# Predictions of a model fitted to DFT (not first-principles results)

Ta5GeTe4 (I4/m) | ML-r²SCAN | bulk modulus 52 GPa
Na2SO4 (I-42m) | ML-r²SCAN (remark: without LO-TO splitting) | highest Γ-point phonon frequency 1111 cm⁻¹
amorphous Sn68Hf32 oxide | ML-r²SCAN+rVV10 (remark: a learned potential made the glass) | formation energy -2.36 eV per atom
crystalline MoTaN2 on amorphous ZrO2 with 4.5 O/nm² between them | ML-r²SCAN (remark: a learned potential made the glass; this method failed a lab check) | effective workfunction Φ_eff 4.54 eV
PdNi4Co4 (I4/mmm) | ML-r²SCAN | bulk modulus 210 GPa
(100)-oriented GaIn3As4 surface (P-43m) | an ML model of the study of adsorption in HSE06 (starting from r²SCAN's structures) | OH adsorption energy (HSE06) 0.28 eV
Bi3OS2I3 (P31m), (0001) surface, from the bulk band edges | ML-HSE | ionization energy 6.48 eV
Bi2SnLa2 (P21/m) | ML-HSE | estimated E_g 0.00 eV